Estimates, from a fitted model

For each compound: ML-estimated lattice constant c [Å]; ML-estimated bulk modulus B [GPa]
sodium lutetium fluoride (NaLu3F10) (P6_3mc) is 11.10 89
NdGe4Co6 (P-6m2) is 5.27 154
TbGa2Fe5 intermetallic (I4/mmm) is 7.15 117
La0.85Ge1.15FeO4 (I4/mmm) is 13.97 132
LaAl2BPd2 (P4/mmm) is 4.934 121
Cs2GeS4Cu2 (P4_2/mcm) is 13.00 29.7
cadmium bromide (CdBr3) (R-3) is 18.17 18.1
PbGeSeO6 (P312) is 5.56 115
NaSmO2 (I41/amd) is 11.64 90
Li2CO2 (I4/mmm) is 7.50 38.6
CeFe4Al8 intermetallic (I4/mmm) is 5.73 120
GdMg2Ni9 (P63/mmc) is 15.87 136
Fe1.41Mn1.59Sb0.25Sn0.75 (P6_3/mmc) is 5.98 88
GdAl4Si2Ni (R-3m) is 28.71 94
bismuth lead oxide (Bi2PbO2) (P4_2/mnm) is 10.54 53
Nd2SbN (P4/nmm) is 9.40 81
zirconium cobalt phosphide (ZrCo3P2) (P6/mmm) is 3.430 200
Eu3B2Ga7 (R-3m) is 13.37 67
potassium gadolinium selenide (KGdSe2) (R-3m) is 23.39 38.0
molybdenum gallium germanide (Mo2GaGe) (P6_3/mmc) is 8.36 180
AsBa3ClS4 (P63mc) is 9.58 35.3
Zr5N3Ni (P6_3/mcm) is 6.26 190
Cs2OB (P6_3/mmc) is 12.92 14.4
yttrium copper phosphide (Y3CuP5) (R-3) is 10.79 97
dysprosium manganese boride (DyMn6B6) (P6/mmm) is 4.626 197
Hf0.7La0.3N2 (P6/mmm) is 8.19 197
Hf0.39Nb0.61Fe2 (P63/mmc) is 7.64 205
BaNi2Sn2 intermetallic (I4/mmm) is 10.86 53
CsH3F4 (R-3c) is 8.24 11.0
Mn6SmGe5Ga (P6/mmm) is 8.07 109
calcium iron nitride (Ca3FeN3) (P6_3/m) is 5.57 88
Eu3MoCl3O6 (P6_3/m) is 6.06 88